Estimates, from a fitted model

Columns: ML-estimated phonon thermal conductivity [W/(m K)]; ML-estimated Debye temperature [K]
Na₂NiSn₂Ge₂O₈ is 2.09 329
Tb₂BeAg₂SnS₇ is 0.91 261
AuNaTe₂ is 0.69 134
TiSeO [P-3m1] is 3.54 301
Fe₂Co₀.₀₂B₀.₉₈ is 15.9 610
NbAlFe2 is 22.0 578
Ce₂In₅Ru₃ [Pmn2₁] is 2.95 214
Pb₀.₇₇Sn₀.₂₃S is 0.71 199